crystal & symmetry & method & saturation magnetisation μ_0M_s [T] \\
\hline
Cs₂Cu₃CrF₁₂ & P-1 & ML-r²SCAN+U & 0.064 \\